Estimates, from a fitted model

For each compound: ML-estimated second-order elastic constant C44 [GPa]; ML-estimated Debye temperature [K]; ML-estimated average atomic volume [Å³]; ML-estimated volume modulus [gigapascals]; ML-estimated coefficient of thermal conductivity [W/m·K]
Co$_{3}$Ge, 48, 391, 11.36, 192, 25
Na$_{2}$TiFeN$_{3}$O$_{12}$, 20, 378, 12.26, 45.2, 1.9
InCl3, 6.5, 166, 26.5, 13.4, 1.7
Ca3PtO5, 66, 416, 12.62, 127, 2.9
K3Mn2Cl6.8F0.2 (I4/mmm), 10, 247, 26.3, 24.6, 1.2
Eu$_{0.98}$Dy$_{0.02}$, 16, 117, 48.2, 11.3, 1.7
Cd$_{3}$Ag$_{2}$SeS$_{3}$, 15, 188, 24.1, 54, 0.9
IrNi$_{3}$, 140, 395, 11.82, 230, 63
CeLu$_{3}$P$_{4}$O$_{16}$, 70, 489, 12.12, 143, 5.1
NaC$_{3}$ (I4/mcm), 9, 413, 14.13, 36.6, 10
Cd$_{3}$Te$_{2}$F$_{2}$ (I2$_{1}$3), 16, 169, 22.6, 46.8, 0.8
Cd2Ge, 26, 231, 22.7, 59, 12
Sr$_{2}$Al$_{3}$SmS$_{8}$, 24, 301, 23.6, 44.6, 1.0
KNiBr3, 5.6, 159, 27.5, 19.5, 1.0
ZnIF, 9, 175, 24.1, 22.6, 1.6
Ba$_{0.95}$Yb$_{0.05}$, 10, 108, 61.9, 9.6, 5.6